Machine-learning estimates, not calculations

crystal  space group  case  theory  remark  result
4H-silicon carbide  -  vanadium incorporated on the Si sublattice complexed with vanadium incorporated on the Si sublattice  ML-predicted HSE06 hybrid DFT  shallow levels aren't counted  Ec − ε(0/−) 1.11 eV
wurtzite ZnO  P63mc  single S atom replacing O in the first coordination shell of Nb substituting for Zn  estimated HSE06  shallow levels aren't counted  ε(+2/+1) measured down from the conduction band edge 0.58 eV
diamond  -  nearest-neighbor pair of a Cr_i interstitial and substitutional Sn on the C sublattice  ML-predicted HSE06  shallow levels aren't counted  transition level below conduction band (0/-1) 0.76 eV
silicon  -  B substituting for Si next to a Be_i interstitial  ML-HSE06  shallow levels aren't counted  energy of the 0/-1 transition below the conduction band bottom 0.18 eV
θ-Al2O3  -  Sb on Al's site next to interstitial Na  ML-estimated HSE06  shallow levels aren't counted  +3/+1 level below the conduction band minimum 3.42 eV
wurtzite GaN  -  complex of the Mo-on-Ga substitution and Sc occupying one Ga site at nearest-neighbour separation  ML-estimated HSE06  shallow levels aren't counted  energy of the +3/+2 transition below the conduction band bottom 2.39 eV
monoclinic HfO2  -  complex of an extra, interstitial Fe atom and a N interstitial  ML-HSE06  shallow levels aren't counted  energy of the 0/-1 transition below the conduction band bottom 2.33 eV
cubic Sc2O3  Ia-3  As on O's site next to Zr on Sc's site  ML-predicted HSE06  shallow levels aren't counted  CBM-referenced depth of ε(+6/+4) 4.54 eV
rutile SnO2  -  complex of aluminum in place of one tin atom and an extra, interstitial iron atom  surrogate HSE06  shallow levels aren't counted  energy of the +2/+1 transition below the conduction band bottom 1.5 eV
2H-WS2  P63/mmc  interstitial H atom immediately neighbouring Cu occupying one W site  ML-estimated HSE06  shallow levels aren't counted  transition level below conduction band (-1/-2) 0.57 eV
bixbyite In2O3  -  complex of a W_In substitution and a Mn_i interstitial  ML-predicted HSE06  shallow levels aren't counted  CBM-referenced depth of ε(+4/+3) 1.27 eV
beta-Si3N4  P63/m  extra, interstitial Mn atom beside a Fe_Si substitution  ML-predicted HSE06  shallow levels aren't counted  charge transition level (+2/+1) below the conduction band minimum 5.24 eV